Estimates for ideal, clean interfaces

[ML-r²SCAN+rVV10] rhombohedral Y2C(0001)/cubic Ni(111) stack: work of separation = 3.7 J m-2
[ML-r²SCAN+rVV10] cubic Ta(110)/cubic ZnSe(111)B stack (remark: this method failed a lab check: work of separation): work of separation = 2.4 J m-2
[ML-r²SCAN+rVV10] Cmcm YGe3(010) on P4/mmm NbIr(101): work of separation = 3.8 J m-2
[ML-r²SCAN+rVV10] rhombohedral Sb(0001)/cubic Pd3Sn(111) stack: work of separation = 1.3 J m-2
[ML-r²SCAN+rVV10] cubic Pd3Sn(111)/hexagonal ScAl3C3(0001) stack (remark: this method failed a lab check: work of separation): work of separation = 1.9 J m-2
[ML-r²SCAN+rVV10] cubic Ir(100)/cubic Cu(111) stack: work of separation = 4.5 J m-2
[ML-r²SCAN+rVV10] Pnma SrNbO3(010) on P4/nmm PaAs2(001): work of separation = 1.9 J m-2
[ML-r²SCAN+rVV10] P6/mmm BaAg5(10-10) on I41/amd Sn(101): work of separation = 1.4 J m-2
[ML-r²SCAN+rVV10] Pm-3m NbO(100) on I-42d CdSiAs2(110) (remark: this method failed a lab check: work of separation): work of separation = 2.1 J m-2
[ML-r²SCAN+rVV10] cubic Rh(111)/monoclinic BiSe2(10-1) stack (remark: this method failed a lab check: work of separation): work of separation = 2.5 J m-2
[ML-r²SCAN+rVV10] hexagonal YB2(10-10)/tetragonal PbTiO3(100) stack (remark: this method failed a lab check: work of separation): work of separation = 3.1 J m-2
[ML-r²SCAN+rVV10] cubic GaAs(110)/cubic CsPbBr3(100) stack: work of separation = 0.5 J m-2
[ML-r²SCAN+rVV10] NiSi(111)–Cu(111) interface (remark: this method has passed no lab check, and failed one on pairs that react): work of separation = 3 J m-2
[ML-r²SCAN+rVV10] orthorhombic IrSi(101)/cubic HoTl(110) stack: work of separation = 2.8 J m-2
[ML-r²SCAN+rVV10] hexagonal LiPd(0001)/trigonal SiO2(10-11) stack (remark: this method failed a lab check: work of separation): work of separation = 3.2 J m-2
[ML-r²SCAN+rVV10] tetragonal YSi2(101)/cubic Pd3Sn(110) stack: work of separation = 3.2 J m-2